Estimates for ideal, clean interfaces

## Pm-3m VIr3(111) on Pm-3m YbIn(110)
ML-predicted r2SCAN+rVV10 results
work of separation: 3.3 J m⁻²

## cubic CoGa(110) deposited on monoclinic As2Te3(100)
ML-predicted r2SCAN+rVV10 results
remark: this method failed a lab check: work of separation
work of separation: 0.8 J m⁻²

## tetragonal Ba3In2O6(001) deposited on cubic ZnFe2O4(100)
ML-predicted r2SCAN+rVV10 results
work of separation: 1.6 J m⁻²

## MnP-structured NiGe(210)/Sr(001) interface
ML-predicted r2SCAN+rVV10 results
remark: this method has passed no lab check, and failed one on pairs that react
work of separation: 2 J m⁻²

## cubic TmMg(100) deposited on monoclinic Sc2Si2O7(110)
ML-predicted r2SCAN+rVV10 results
remark: this method failed a lab check: work of separation
work of separation: 1.6 J m⁻²

## cubic YbIn(110) deposited on cubic YIr2(110)
ML-predicted r2SCAN+rVV10 results
work of separation: 3 J m⁻²

## orthorhombic YGe(001) deposited on orthorhombic BeAl2O4(100)
ML-predicted r2SCAN+rVV10 results
remark: this method failed a lab check: work of separation
work of separation: 2.3 J m⁻²

## cubic YAg(110) deposited on hexagonal Ti3Se4(10-10)
ML-predicted r2SCAN+rVV10 results
work of separation: 2 J m⁻²

## orthorhombic CaAg(010) deposited on orthorhombic Pt3Ge2(101)
ML-predicted r2SCAN+rVV10 results
work of separation: 2.3 J m⁻²

## orthorhombic PbZrO3(001) deposited on cubic PtAs2(100)
ML-predicted r2SCAN+rVV10 results
work of separation: 1 J m⁻²

## SiC(10−10) (4H type)/Os(0001) interface
ML-predicted r2SCAN+rVV10 results
remark: this method failed its lab check
work of separation: 3.4 J m⁻²

## La(001) on InTaO4(−111) (wolframite structure)
ML-predicted r2SCAN+rVV10 results
remark: this method failed a lab check: a work of adhesion's change between two substrates
work of separation: 2.9 J m⁻²